the interface between platinum (001) and N-terminated tungsten carbide-structured tantalum nitride (0001) was studied in ML-r²SCAN+rVV10 (remark: this method failed a lab check), where its work of adhesion Wad (at most 2γ_metal) equals 2.95 J/m².
Within ML-r²SCAN+rVV10, Ca(111) on MoB2(10−14) (rhombohedral MoB2 structure) (remark: this method failed a lab check) is found to have a work of adhesion Wad (at most 2γ_metal) of 1.11 J/m².
the interface between antimony (0001) and yttrium orthosilicate (1̄11) was studied in ML-r²SCAN+rVV10 (remark: this method failed a lab check), where its work of adhesion Wad (at most 2γ_metal) equals 0.405 J/m².
the interface between Pt₃Sn (111) and tungsten carbide-structured tantalum nitride (101̄0) was studied in ML-r²SCAN+rVV10 (remark: this method failed a lab check), where its work of adhesion Wad (at most 2γ_metal) equals 1.84 J/m².
Within ML-r²SCAN+rVV10, Cd(0001) on SiO2(101) (α-cristobalite structure) (remark: this method failed a lab check) is found to have a work of adhesion Wad (at most 2γ_metal) of 0.240 J/m².
the interface between CuAu (101) and YB-terminated yttrium diboride (112̄1) was studied in ML-r²SCAN+rVV10 (remark: this method failed a lab check), where its work of adhesion Wad (at most 2γ_metal) equals 2.71 J/m².
Within ML-r²SCAN+rVV10, Pd(111) on Si-ended V3Si(111) (A15 structure) (remark: this method failed a lab check) is found to have a work of adhesion Wad (at most 2γ_metal) of 3.76 J/m².
the interface between platinum (001) and nickel monosilicide (011) was studied in ML-r²SCAN+rVV10 (remark: this method failed a lab check), where its work of adhesion Wad (at most 2γ_metal) equals 4.44 J/m².